# Estimates from a network trained on simulations for possibly hypothetical materials (not simulated directly)

CuLa$_{2}$KO$_{4}$ in Cmcm by ML-r2SCAN+rVV10 -> predicted E$_{gap}$ 2.37 eV
PdSn$_{8}$TaZr$_{11}$Ba(101) surface in I4/mmm by ML-DFT (r2SCAN) -> work function Φ 3.60 eV